These calculated values have been blurred a little, so none is exact.

The approximate HSE value of the (0/-2) CTL above the VBM for Mg on Al's site next to Mg on Al's site in rhombohedral LaAlO3 (R-3c) (remark: the host may rearrange around Mg_Al–Mg_Al(0)) is 0.0 eV.
For a phosphorus-on-tellurium substitution in zinc-blende cadmium(II) telluride (F-43m) (remark: the host may rearrange around P_Te(+1)), the approximate HSE (+1/-1) CTL above the VBM is about 0.38 eV.
Question: For S on P's site next to a vacancy of Ga in zinc-blende GaP (F-43m), what is the (0/-1) CTL above the VBM in approximate HSE? Answer: about 0.6 eV.
The table lists the approximate HSE (0/-1) CTL above the VBM for the manganese–phosphorus complex (Mn_Ga–P_N) in wurtzite gallium(III) nitride (P63mc) as about 2.0 eV.
The approximate r²SCAN result for the (0/-2) CTL above the VBM of the oxygen–oxygen complex (O_i–O_i) in bixbyite indium sesquioxide is 1.49 eV.
